Surrogate-model predictions

{"compound": "zircon-type HfSiO4", "system": "Si monovacancy directly beside a vacant O site", "method": "surrogate HSE06", "binding energy (positive if they attract) (v_O(+1) + v_Si(-4) → v_O–v_Si(-3)) [eV]": 3.35}
{"compound": "α-quartz GeO2", "system": "Hf substituting for Ge as a nearest neighbour of the Ga_Ge substitutional defect", "method": "estimated HSE06", "remark": "shallow levels aren't counted", "transition level above valence band (+1/0) [eV]": 0.6}
{"compound": "β-Si3N4", "space_group": "P63/m", "system": "complex of an empty Si lattice site and one Mn atom in an interstitial position at nearest-neighbour separation", "method": "ML-HSE06", "binding energy when E_F lies at mid-gap [eV]": 5.09}
{"compound": "zinc-blende ZnS", "system": "Ni atom at an interstitial site next to a Zn atom at an interstitial site", "method": "ML-predicted HSE06", "remark": "shallow levels aren't counted", "ε(+2/0) − E_V [eV]": 2.32}
{"compound": "zinc-blende InP", "system": "Cd_In substitutional defect paired with one Hf atom in place of a host In atom at nearest-neighbour distance", "method": "ML-estimated HSE06", "pair binding energy (Cd_In(-1) + Hf_In(+1) → Cd_In–Hf_In(0)) [eV]": 0.32}
{"compound": "c-BN", "system": "C on N's site next to P on B's site", "method": "ML-predicted HSE06", "binding energy of the complex formed via C_N(-1) + P_B(0) → C_N–P_B(-1) [eV]": 0.83}
{"compound": "polar orthorhombic HfO2", "system": "Ag_int(+2)", "method": "surrogate r2SCAN", "long-range migration barrier [eV]": 1.71}
{"compound": "α-Al2O3", "system": "substitutional Sc on the Al site directly beside a single O vacancy", "method": "ML-HSE06", "binding energy (Fermi level at mid-gap) [eV]": 0.56}
{"compound": "2H-MoS2", "space_group": "P63/mmc", "system": "complex of a La atom occupying a Mo site and a H atom at an interstitial site", "method": "ML-HSE06", "neutral-state association energy [eV]": 1.65}
{"compound": "wurtzite BeO", "system": "extra H atom between lattice sites as a nearest neighbour of a single Fe interstitial", "method": "ML-predicted HSE06", "remark": "shallow levels aren't counted", "charge transition level (+1/0) below the conduction band minimum [eV]": 4.31}
{"compound": "β-Ga2O3", "system": "gallium atom at an interstitial site beside a Na_Ga substitution", "method": "ML-HSE06", "remark": "shallow levels aren't counted", "ε(+2/+1) above the valence band maximum [eV]": 0.63}
{"compound": "SiGe", "space_group": "F-43m", "system": "C migration by the interstitial mechanism, ordered zinc-blende, charge -1", "method": "estimated HSE06", "diffusion barrier [eV]": 0.85}
{"compound": "ZrO2", "system": "C_i^+4, tetragonal", "method": "ML-estimated r2SCAN", "activation energy for migration [eV]": 1.4}
{"compound": "LiTaO3", "space_group": "R3c", "system": "germanium migration by the interstitial mechanism, rhombohedral, charge +2", "method": "ML-estimated r2SCAN", "kinetic barrier to long-range diffusion [eV]": 1.59}
{"compound": "diamond-cubic Ge", "space_group": "Fd-3m", "system": "nearest-neighbor pair of a Co_i interstitial and a Bi atom occupying a Ge site", "method": "ML-estimated HSE06", "charge-conserving binding energy for Bi_Ge(+1) + Co_i(+1) + 2 e⁻ → Bi_Ge–Co_i(0) [eV]": -0.09}
{"compound": "β-SiC", "system": "N on C's site next to interstitial Li", "method": "surrogate HSE06", "remark": "shallow levels aren't counted", "position of the +2/0 level above the VBM [eV]": 2.07}